Machine-learning estimates, not calculations

## rock-salt MgO, Fe(Mg) diffusing via V(Mg) in charge state -2
surrogate r2SCAN results
hopping barrier for long-range diffusion: 1.99 eV

## wurtzite AlN, Fe on Al's site next to a vacancy of N
ML-HSE06 results
remark: shallow levels aren't counted
CBM-referenced depth of ε(-1/-2): 0.53 eV

## rutile GeO2 (space group P42/mnm), Li in place of one Ge atom next to the O vacancy
ML-HSE06 results
reaction energy gain for Li_Ge(-1) + v_O(+2) → Li_Ge–v_O(+1): 2.09 eV

## HfO2, interstitial Sc with charge +3, polar orthorhombic
ML-estimated r2SCAN results
kinetic barrier to long-range diffusion: 2.52 eV

## HfZrO4 (space group Pc), complex of Fe at a Hf site and an extra, interstitial O atom, an ordered alloy
ML-estimated HSE06 results
fixed-charge binding energy (q = -4): -0.05 eV

## GaN (space group P63mc), sodium hopping via vacancies, wurtzite, on Ga's site, paired with a vacancy of Ga, charge -5
ML-estimated r2SCAN results
migration energy: 2.23 eV

## wurtzite BeO (space group P63mc), Sr_Be-N_i complex
ML-predicted HSE06 results
remark: shallow levels aren't counted
transition level above valence band (+1/0): 3.1 eV

## 4H-SiC (space group P63mc), C_i defect immediately neighbouring substitutional Se on the C site
estimated HSE06 results
remark: shallow levels aren't counted
energy of the +1/0 transition above the valence band top: 1.18 eV

## sapphire (Al2O3), P on Al's site next to Y on Al's site
estimated HSE06 results
fixed-charge binding energy for P_Al(+2) + Y_Al(0) → P_Al–Y_Al(+2): 0.31 eV

## zinc-blende GaAs, S at a site normally held by As and the As interstitial on neighbouring sites
ML-predicted HSE06 results
remark: shallow levels aren't counted
+1/0 ionization level above the VBM: 0.3 eV

## In0.5Ga0.5As, with In and Ga in alternate (001) planes (the real alloy is mostly random), F(As) diffusing via V(As), q = +3
ML-r2SCAN results
long-range migration barrier: 2.13 eV

## α-quartz SiO2, single Al atom replacing Si with a single Si vacancy as its nearest neighbour
ML-HSE06 results
neutral complex dissociation energy: 1.82 eV

## β-Ga2O3, single Mn interstitial and the Ca_Ga substitutional defect on neighbouring sites
estimated HSE06 results
remark: shallow levels aren't counted
(0/-1) level measured from the valence band maximum: 3.98 eV

## bixbyite In2O3, Al substituting for In paired with a Cr_i interstitial
ML-estimated HSE06 results
complex binding energy, Al_In(0) + Cr_i(+3) → Al_In–Cr_i(+3): 0.58 eV

## zinc-blende ZnSe, substitutional Fe on the Zn sublattice diffusing with a Zn vacancy carrying total charge -3
ML-estimated HSE06 results
migration enthalpy: 1.28 eV

## β-Si3N4 (space group P63/m), K interstitial and one Ge atom in place of a host Si atom on neighbouring sites
ML-HSE06 results
remark: shallow levels aren't counted
transition level above valence band (+1/-1): 3.79 eV

## wurtzite ZnO, Ti_Zn substitutional defect in the first coordination shell of P at a site normally held by Zn
estimated HSE06 results
remark: shallow levels aren't counted
transition level above valence band (+3/+2): 1.84 eV

## monoclinic ZrO2, complex of Re replacing a Zr atom and a H_i interstitial
estimated HSE06 results
remark: shallow levels aren't counted
-1/-2 thermodynamic level below the CBM: 0.36 eV

## 2H-WS2, Li at an interstitial site with Sn at a site normally held by W as its nearest neighbour
estimated HSE06 results
neutral complex dissociation energy: 1.77 eV

## bixbyite Sc2O3, single Mg atom replacing Sc adjacent to Li at a site normally held by Sc
surrogate HSE06 results
pair binding energy for a Fermi level at the conduction band's bottom: -0.41 eV

## crystalline InGaZnO4, with Ga and Zn ordered in rows, Be_Zn substitutional defect immediately neighbouring Sr substituting for Zn
ML-HSE06 results
remark: shallow levels aren't counted
position of the +1/0 level above the VBM: 0.49 eV

## zinc-blende ZnS, Li interstitial paired with a N interstitial
ML-estimated HSE06 results
remark: shallow levels aren't counted
thermodynamic +1/0 level above the valence band: 0.74 eV

## SiGe (space group F-43m), Ba_i [+2], ordered zinc-blende
ML-estimated HSE06 results
kinetic barrier to long-range diffusion: 1.6 eV

## diamond cubic Si (space group Fd-3m), interstitial Cu next to interstitial vanadium (V, which isn't a vacancy)
surrogate hybrid DFT (HSE06) results
remark: shallow levels aren't counted
trap depth Ec − Et (+1/0): 0.45 eV

## ZnTe, Sc_Zn-V_Zn pair in charge state -1, zinc-blende
ML-estimated HSE06 results
rate-limiting migration barrier: 1.37 eV

## rutile SnO2 (space group P42/mnm), substitutional Ba on the Sn site paired with Li at a site normally held by Sn at nearest-neighbour distance
estimated HSE06 results
charge-conserving binding energy for Ba_Sn(-2) + Li_Sn(-2) → Ba_Sn–Li_Sn(-4): -0.34 eV